Q: What does ML-r2SCAN+rVV10 give for a film of Hf(0001) on cubic perovskite-type SrVO3(110) (remark: this method failed a lab check)?
A: The work of separation is 3.24 J/m².

Q: What does ML-r2SCAN+rVV10 give for a film of Be(0001) on Mo-terminated A15-type Mo3Si(001) (remark: this method failed a lab check)?
A: The work of separation is 3.41 J/m².